Surrogate-model predictions

orthorhombic Pd3Te2 (110)/hexagonal SrAgP (0001) interface | ML-estimated r2SCAN+rVV10 (remark: this method failed a lab check: work of separation) | ideal work of separation (W_sep): 1.78 J/m2
orthorhombic Mo2C (010)/rhombohedral Ba2PCl (0001) interface | ML-estimated r2SCAN+rVV10 (remark: this method failed a lab check: work of separation) | ideal work of separation (W_sep): 1.18 J/m2
NiAl (110)/rutile-structured GeO2 (101) stack | ML-estimated r2SCAN+rVV10 (remark: this method failed a lab check: a work of adhesion's change between two substrates) | separation work: 2.22 J/m2
La(111) on BaO-ended BaSnO3(001) (cubic perovskite structure) | ML-estimated r2SCAN+rVV10 (remark: this method failed a lab check: a work of adhesion's change between two substrates) | separation work: 1.21 J/m2
triclinic In4Sn3O12 (01-1)/trigonal SrMg2N2 (0001) interface | ML-estimated r2SCAN+rVV10 | ideal work of separation (W_sep): 2.19 J/m2
Im-3m Ir3Ge7(110) on F-43m YNiSb(110) | ML-estimated r2SCAN+rVV10 (remark: this method failed a lab check: work of separation) | ideal work of separation (W_sep): 2.3 J/m2
Ir (111)/MoB (110) stack | ML-estimated r2SCAN+rVV10 (remark: this method has passed no lab check, and failed one on pairs that react) | separation work: 4.57 J/m2
tetragonal AcOBr (001)/cubic NaF (100) interface | ML-estimated r2SCAN+rVV10 | ideal work of separation (W_sep): 0.19 J/m2
trigonal MgCl2 (0001)/hexagonal GaN (0001)B interface | ML-estimated r2SCAN+rVV10 | ideal work of separation (W_sep): 0.26 J/m2
orthorhombic Sr2SnS4 (100)/cubic MgTe2 (100) interface | ML-estimated r2SCAN+rVV10 | ideal work of separation (W_sep): 0.37 J/m2
cubic NdPt2 (110)/orthorhombic SrSn (111) interface | ML-estimated r2SCAN+rVV10 | ideal work of separation (W_sep): 2.05 J/m2
hexagonal Nb4AlC3 (0001)/hexagonal Tm (0001) interface | ML-estimated r2SCAN+rVV10 | ideal work of separation (W_sep): 3.48 J/m2